Estimates for ideal, clean interfaces

ML-predicted r2SCAN+rVV10 gives PbFCl-type LaSF(101)/cubic IrP3(100) a work per unit area to separate the interface into two free surfaces of 1.23 J m-2.
ML-predicted r2SCAN+rVV10 predicts that orthorhombic CdP2(100)/cubic C(110) has a work per unit area to separate the interface into two free surfaces of 1.96 J m-2.
ML-predicted r2SCAN+rVV10 gives hexagonal Cr2AlC(0001)/orthorhombic Ag2SO4(001) (remark: this method failed a lab check: work of separation) a work per unit area to separate the interface into two free surfaces of 2.33 J m-2.
ML-predicted r2SCAN+rVV10 predicts that orthorhombic Zr3AlN(001)/orthorhombic AuSn4(001) has a work per unit area to separate the interface into two free surfaces of 2.11 J m-2.
ML-predicted r2SCAN+rVV10 gives P21/c XeF4(10-2) on Fd-3m ZnFe2O4(110) a work per unit area to separate the interface into two free surfaces of 1.61 J m-2.
ML-predicted r2SCAN+rVV10 predicts that cubic Ge(111)/cubic Cs2PtCl6(111) has a work per unit area to separate the interface into two free surfaces of 0.46 J m-2.
ML-predicted r2SCAN+rVV10 gives hexagonal Hf5Al3N(10-10)/orthorhombic SrHfO3(001) (remark: this method failed a lab check: work of separation) a work per unit area to separate the interface into two free surfaces of 1.81 J m-2.
ML-predicted r2SCAN+rVV10 predicts that rhombohedral NdAlO3(10-14)/bixbyite Lu2O3(110) has a work per unit area to separate the interface into two free surfaces of 1.81 J m-2.
ML-predicted r2SCAN+rVV10 gives tetragonal Hf3Si2(110)/cubic SrTl(111) a work per unit area to separate the interface into two free surfaces of 2.39 J m-2.
ML-predicted r2SCAN+rVV10 gives hexagonal TaB2(10-11)/pyrochlore-type La2Zr2O7(110) (remark: this method failed a lab check: work of separation) a work per unit area to separate the interface into two free surfaces of 0.78 J m-2.
ML-predicted r2SCAN+rVV10 predicts that Ag(111) on MgB-ended MgB2(10−14) (aluminium diboride structure) (remark: this method has passed no lab check, and failed one on pairs that react) has a reversible work per unit area to separate the interface into two free surfaces of 1.95 J m-2.
ML-predicted r2SCAN+rVV10 predicts that the ζ-Fe2N-type Mo2C(110)/Rh(111) interface (remark: this method has passed no lab check, and failed one on pairs that react) has a reversible work per unit area to separate the interface into two free surfaces of 4.66 J m-2.